Predictions of a model fitted to DFT (not simulated directly):

Within ML-r2SCAN+rVV10 and r2SCAN, BiPS4 (P-1) is found to have an intensity of the strongest IR band of 658 km/mol.

Within ML-r2SCAN meta-GGA, Ba4CaSn5O15 (P4/mmm) is found to have an intensity of the strongest IR band of 4427 km/mol.

RhOCl (P63mc) was studied in ML-r2SCAN meta-GGA, where its intensity of the strongest IR band equals 889 km/mol.

AuRuRb5F13 (Cm) was studied in ML-r2SCAN meta-GGA, where its intensity of the strongest IR band equals 668 km/mol.

Mg2Nb2O7 (C2/c) was studied in ML-r2SCAN meta-GGA, where its intensity of the strongest IR band equals 2004 km/mol.

IrBiO3 (Pnma) was studied in ML-r2SCAN meta-GGA, where its intensity of the strongest IR band equals 652 km/mol.

Within ML-r2SCAN meta-GGA, La4Al4B7AuN16 (Pmc21) is found to have an intensity of the strongest IR band of 5644 km/mol.

NiCO3 (R-3c) was studied in ML-r2SCAN+U and HSE06, where its intensity of the strongest IR band equals 2995 km/mol.

Ra2SrCO5 (I4/mcm) was studied in ML-r2SCAN meta-GGA, where its intensity of the strongest IR band equals 2713 km/mol.

Within ML-r2SCAN meta-GGA, V2Zn2O7 (C2/c) is found to have an intensity of the strongest IR band of 3110 km/mol.

RuGdCa2O6 (P21/c) was studied in ML-r2SCAN and HSE06, where its intensity of the strongest IR band equals 1659 km/mol.

Within ML-r2SCAN meta-GGA, InSrSiH (P3m1) is found to have an intensity of the strongest IR band of 4221 km/mol.

Within ML-r2SCAN+U and HSE06, TiGa3O6 (C2/m) is found to have an intensity of the strongest IR band of 1686 km/mol.

Within ML-r2SCAN meta-GGA, CsTi2As3O12 (R-3c) is found to have an intensity of the strongest IR band of 7209 km/mol.

Within ML-r2SCAN meta-GGA, GeSiB5 (C2) is found to have an intensity of the strongest IR band of 131 km/mol.

Within ML-r2SCAN+U and HSE06, CaYMo2O8 (I-4) is found to have an intensity of the strongest IR band of 3453 km/mol.

Ti2Mg3O7 (Cmc21) was studied in ML-r2SCAN meta-GGA, where its intensity of the strongest IR band equals 1821 km/mol.

Within ML-r2SCAN and HSE06, OsSr3O7 (Cmcm) is found to have an intensity of the strongest IR band of 1875 km/mol.

SeSF8 (Fdd2) was studied in ML-r2SCAN+rVV10 and r2SCAN, where its intensity of the strongest IR band equals 614 km/mol.

Within ML-r2SCAN+U and HSE06, GaMnSbO6 (P42nm) is found to have an intensity of the strongest IR band of 2751 km/mol.

Within ML-r2SCAN+U and HSE06, LaTaCa2O6 (C2/m) is found to have an intensity of the strongest IR band of 1627 km/mol.

CaCsBr3 (Pm-3m) was studied in ML-r2SCAN+rVV10 and r2SCAN, where its intensity of the strongest IR band equals 458 km/mol.

Au6CeLa3Rb4Se11 (R32) was studied in ML-r2SCAN+rVV10 and r2SCAN, where its intensity of the strongest IR band equals 608 km/mol.

Within ML-r2SCAN meta-GGA, TiV2O7 (Pa-3) is found to have an intensity of the strongest IR band of 10052 km/mol.